Machine-learning estimates

Ir3SmBr2 in P6/mmm, hexagonal / ML-r²SCAN / interband ε2 (3 eV) 10.7
Au2Pd4La3 in C2/m, monoclinic / ML-r²SCAN / universal anisotropy index 1.40
Y2SiS in Cmcm, orthorhombic / ML-r²SCAN / reflectance (633 nm) 40.0 %
RaSr2Ti2O7 in I4/mmm / ML-r²SCAN / longitudinal sound speed 6.47 km/s
AlMn3MoAs4 in C2/m, monoclinic / ML-r2SCAN+rVV10 / size of the spin polarisation at Fermi level 8.7 %
Ta4Pd5Sn5 in I-4, at 300 K / ML-r²SCAN / frequency below which heat is carried (50%) 39.9 cm-1
CrMnFr3O8 in R3m, rhombohedral / ML-r²SCAN / electron Frohlich coupling 15.6
CsRbCa2Y2Se6 in P4/nmm, at 300 K / ML-r2SCAN+rVV10 / median free path (heat carriers) 14.2 nm